Estimated by a model fitted to DFT

| compound | symmetry | case | functional | result |
|---|---|---|---|---|
| HfO2 | Pca21 | vacancy of Hf next to interstitial O | ML-estimated HSE06 | E_bind (neutral pair from neutral constituents, isolated defects minus complex) 2.22 eV |
| HZO | Pc, no. 7 | Re–N defect pair (Re_Zr–Nᵢ), ordered alloy | ML-HSE06 | E_bind (Re_Zr[0] + Nᵢ[-1] -> (Re_Zr–Nᵢ)[-1], isolated defects minus complex) 0.41 eV |
| antiferrodistortive strontium titanate | - | Be–K defect pair (Beᵢ–Kᵢ) | estimated HSE06 | E_bind (Beᵢ[+2] + Kᵢ[+1] -> (Beᵢ–Kᵢ)[+3], isolated defects minus complex) -0.07 eV |
| wurtzite ZnO | P63mc | Li on Zn's site next to Sr on Zn's site | surrogate HSE06 | E_bind (Fermi energy at mid-gap, isolated defects minus complex) 0.1 eV |
| diamond cubic silicon | Fd3̄m, no. 227 | C–Cu defect pair (Cᵢ–Cuᵢ) | surrogate HSE06 | E_bind (neutral pair from neutral constituents, isolated defects minus complex) 1.4 eV |
| cubic indium oxide | - | S–Zr defect pair (SO–ZrIn) | surrogate HSE06 | E_bind (neutral pair from neutral constituents, isolated defects minus complex) -0.25 eV |
| rutile titanium dioxide | P4₂/mnm, no. 136 | La–Nb defect pair (LaTi–NbTi) | ML-HSE06 | E_bind (La_Ti[-1] + Nb_Ti[+1] -> (La_Ti–Nb_Ti)[0], isolated defects minus complex) 0.02 eV |
| 4H-silicon carbide | - | Al–Te defect pair (AlSi–TeSi) | ML-HSE06 | E_bind (Al_Si[-1] + Te_Si[0] -> (Al_Si–Te_Si)[-1], isolated defects minus complex) 0.16 eV |
| β-gallium oxide | - | vacancy–F defect pair (V_O–Fᵢ) | surrogate HSE06 | E_bind (neutral pair from neutral constituents, isolated defects minus complex) 2.28 eV |
| IGZO | P2/m, no. 10 | Hf–Mg defect pair (HfZn–MgGa), ordered alloy | surrogate HSE06 | E_bind (Fermi energy at the conduction band edge, isolated defects minus complex) 0.77 eV |
| wurtzite gallium nitride | P6₃mc, no. 186 | Ga–P defect pair (GaN–PN) | ML-predicted HSE06 | E_bind (Fermi energy at the conduction band edge, isolated defects minus complex) 0.18 eV |
| ZB gallium arsenide | - | Ga–C defect pair (Ga_As–Cᵢ) | ML-predicted HSE06 | E_bind (Fermi energy at the valence band edge, isolated defects minus complex) 1.57 eV |
| cassiterite (tin dioxide) | - | Ni–Cl defect pair (Ni_Sn–Clᵢ) | ML-predicted HSE06 | E_bind (neutral pair from neutral constituents, isolated defects minus complex) 2.96 eV |
| carbon | Fd3̄m, no. 227 | substitutional vanadium dopant complexed with the N interstitial | estimated HSE06 | E_bind (neutral pair from neutral constituents, isolated defects minus complex) 3.06 eV |
| A-type lanthanum oxide | - | Al–La defect pair (Al_La–Laᵢ) | surrogate HSE06 | E_bind (Al_La[0] + Laᵢ[+3] -> (Al_La–Laᵢ)[+3], isolated defects minus complex) 0.97 eV |
| romarchite (tin monoxide) | - | Ga–Li defect pair (GaSn–LiSn) | ML-HSE06 | E_bind (neutral pair from neutral constituents, isolated defects minus complex) 0.49 eV |
| wurtzite AlN | P63mc | La on Al's site next to Zr on Al's site | surrogate HSE06 | E_bind (La_Al[+1] + Zr_Al[+1] -> (La_Al–Zr_Al)[+2], isolated defects minus complex) -0.22 eV |
| cubic yttrium oxide | Ia3̄, no. 206 | vacancy–Na defect pair (V_O–Naᵢ) | ML-estimated HSE06 | E_bind (V_O[-1] + Naᵢ[0] -> (V_O–Naᵢ)[-1], isolated defects minus complex) 0.85 eV |
| B1 magnesium oxide | - | In–S defect pair (InMg–SO) | estimated HSE06 | E_bind (In_Mg[0] + S_O[0] -> (In_Mg–S_O)[0], isolated defects minus complex) 0.29 eV |
| 2H-tungsten diselenide | - | Ca–vacancy defect pair (CaW–VW) | ML-predicted HSE06 | E_bind (Fermi energy at mid-gap, isolated defects minus complex) 1.76 eV |
| zinc-blende indium phosphide | - | Ga–vacancy defect pair (GaP–VP) | estimated HSE06 | E_bind (Ga_P[-2] + V_P[+1] -> (Ga_P–V_P)[-1], isolated defects minus complex) 0.93 eV |
| baddeleyite (zirconia) | - | Ge–Ni defect pair (Ge_Zr–Niᵢ) | ML-HSE06 | E_bind (Ge_Zr[0] + Niᵢ[0] -> (Ge_Zr–Niᵢ)[0], isolated defects minus complex) 0.96 eV |
| disilicon dinitride oxide | Cmc2₁, no. 36 | Ge–Sn defect pair (GeSi–SnSi) | ML-HSE06 | E_bind (Fermi energy at mid-gap, isolated defects minus complex) 0 eV |
| 2H-WS2 | P63/mmc | C on S's site next to Si on S's site | ML-estimated HSE06 | E_bind (C_S[0] + Si_S[0] -> (C_S–Si_S)[0], isolated defects minus complex) 1.35 eV |